formula, symmetry, system, theory, remark, result
CuBSeS, Cc, "copper-site magnesium (Mg_Cu), under the most favorable growth conditions for the defect", ML-r2SCAN with HSE06 band edges, further charges may be stable, defect formation energy E^f for a mid-gap Fermi level 1.9 eV
Sr2NbN3, Cmcm, -, ML-DFT-r2SCAN, -, hole mass 1.0 mₑ